Estimated by a model fitted to DFT

Formula	Functional	Remark	Work of separation [J/m²]
Mg(0001) on In2O3(01−12) (corundum structure)	surrogate r2SCAN+rVV10	this method failed a lab check: a work of adhesion's change between two substrates	2.5
Pm-3m TbHg(111) on C2/m NbAs2(10-1)	surrogate r2SCAN+rVV10	-	2.6
Pm-3m TiRe(100)/P213 PtAl(100) interface	surrogate r2SCAN+rVV10	-	4.1
P-3m1 CaMg2Sb2(0001)/Fm-3m CaS(100) interface	surrogate r2SCAN+rVV10	-	0.8
Pnnm FeSe2(101)/P63mc InN(11-20) interface	surrogate r2SCAN+rVV10	-	1.3
Cmce KO(111)/Pbcn BiVO4(010) interface	surrogate r2SCAN+rVV10	-	0.5
R-3c LaCuO3(11-20) on Ama2 Sr2GeSe4(100)	surrogate r2SCAN+rVV10	this method failed a lab check: work of separation	0.7
Pd(001) on MgTiO3(10−14) (ilmenite type)	surrogate r2SCAN+rVV10	this method failed a lab check: a work of adhesion's change between two substrates	1.1